According to ML-HSE06 hybrid DFT, Sn₄CaTe₅ [I4/mmm, #139] has an estimated min. direct gap of 0.45 eV.
At the ML-r2SCAN+rVV10 level, Cs2PaF4Cl2 [C2/m] shows an estimated min. direct gap of 1.28 eV.
According to ML-HSE06 hybrid DFT, C₆H₅O₄P₂F [P2₁/c, #14] has an estimated min. direct gap of 5.06 eV.
According to ML-r2SCAN0, YRbO₂ [P6₃/mmc, #194] has an estimated min. direct gap of 6.53 eV.
According to ML-r2SCAN+U, Tl₂Se₂O₅ [Pnma, #62] has an estimated min. direct gap of 3.47 eV.
At the ML-HSE06 hybrid DFT level, NaCaYCdF8 [I-4m2] shows an estimated min. direct gap of 7.79 eV.
At the ML-GW (G₀W₀@r2SCAN) level, BiCa₂Rb₂AsO [I4mm, #107] shows an estimated min. direct gap of 1.52 eV.
According to ML-r2SCAN meta-GGA, CaTeF6 [C2/m] has an estimated min. direct gap of 4.75 eV.
According to ML-HSE06 hybrid DFT, Bi₂ZnB₄O₁₀ [P3, #143] has an estimated min. direct gap of 5.07 eV.
According to ML-r2SCAN+rVV10, In₂ScKI₆ [R3̄, #148] has an estimated min. direct gap of 2.25 eV.
At the ML-HSE06 hybrid DFT level, CsNaBe2F6 [C2/c] shows an estimated min. direct gap of 9.31 eV.
At the ML-r2SCAN meta-GGA level, FeAgSSe [P4/nmm, #129] shows an estimated min. direct gap of 0.67 eV.
According to ML-HSE06 hybrid DFT, TaGaF₆ [P3̄m1, #164] has an estimated min. direct gap of 5.25 eV.
At the ML-HSE06 hybrid DFT level, Mg₁₉SiO₂N₁₀ [P6₃/mmc, #194] shows an estimated min. direct gap of 1.56 eV.
According to ML-r2SCAN+rVV10, Ba₄Sb₂O [I4mm, #107] has an estimated min. direct gap of 0.94 eV.
At the ML-HSE06 hybrid DFT level, TlLiNaRbF₆ [P2₁, #4] shows an estimated min. direct gap of 5.42 eV.
According to ML-r2SCAN meta-GGA, Li3LaP2O8 [C2/c] has an estimated min. direct gap of 5.49 eV.
According to ML-r2SCAN+rVV10, K2SrCeSe4 [P2/m] has an estimated min. direct gap of 0.97 eV.
At the ML-r2SCAN+U level, Ti₃Ni₁₀S₁₆ [R3̄m, #166] shows an estimated min. direct gap of 0.52 eV.
According to ML-r2SCAN+U+rVV10, V₂Lu₂O₇ [P1, #1] has an estimated min. direct gap of 0.72 eV.
According to ML-r2SCAN+rVV10, Tl₃Rb₂Br₅ [C2/m, #12] has an estimated min. direct gap of 3.04 eV.
At the ML-r2SCAN+rVV10 level, Bi₂InNi₃Zr₂Y [Imm2, #44] shows an estimated min. direct gap of 0.69 eV.
At the ML-HSE06 hybrid DFT level, BeZn2S3 [Cc] shows an estimated min. direct gap of 4.15 eV.
At the ML-HSE06 hybrid DFT level, C₁₀H₁₂BrNO₃ [P2₁, #4] shows an estimated min. direct gap of 4.85 eV.